{"compound": "Hf5S5Zr(001) surface", "space_group": "C2/m", "method": "ML-r2SCAN", "oxygen adsorption energy calculated with the r²SCAN functional [eV]": -2.3}
{"compound": "AlTi4(100) surface", "space_group": "P21/m", "method": "ML-RPBE", "Ead of H using RPBE [eV]": -1.0}
{"compound": "S6Ti3W(01-15) surface", "space_group": "R-3", "method": "ML-RPBE", "Ead of H using RPBE [eV]": -0.1}
{"compound": "Ge2Rh7Zn6(110) surface", "space_group": "Fd-3m", "method": "an ML model of the study of adsorption in HSE06 (starting from r2SCAN's structures)", "HCOO adsorption energy (HSE06) [eV]": -1.4}